Compound	Space group	Functional	Vibrational free energy (50 K) [meV/atom]
NbOF$_{3}$	P-42$_{1}$m	ML-r2SCAN+rVV10	61
CeOF	P4/nmm	ML-r2SCAN	46
intermetallic MgIr$_{3}$	Pm-3m	ML-r2SCAN	30
AgIn$_{3}$As$_{2}$Se$_{2}$	P-4m2	ML-r2SCAN+rVV10	23
SiPS	Pnna	ML-r2SCAN+rVV10	58
Hf$_{2}$Ti$_{6}$BO$_{3}$	P3m1	ML-r2SCAN	56
Ca$_{6}$VO$_{8}$ (calcium vanadium oxide)	Fm-3m	ML-r2SCAN	59
SrTl$_{2}$Te$_{2}$Se$_{2}$	Cccm	ML-r2SCAN+rVV10	14
C$_{2}$H$_{2}$S$_{4}$Pb	Ima2	ML-r2SCAN+rVV10	116
Mg$_{2}$HgZn$_{2}$Se$_{5}$ (magnesium mercury zinc selenide)	I-4m2	ML-r2SCAN+rVV10	28
Ca$_{3}$Fe$_{5}$Si$_{2}$O$_{14}$	C2/m	ML-r2SCAN+U	72
GaI$_{2}$ (gallium iodide)	Pnna	ML-r2SCAN+rVV10	13
Ga$_{4}$Fe$_{6}$Se$_{15}$ (gallium iron selenide)	R3	ML-r2SCAN	28
HYW$_{2}$O$_{8}$	P2/c	ML-r2SCAN	91
CaAgTe$_{2}$Se$_{8}$	P-6m2	ML-r2SCAN+rVV10	20
Ba$_{2}$Te(AsO$_{3}$)$_{2}$	C2/m	ML-r2SCAN+U	51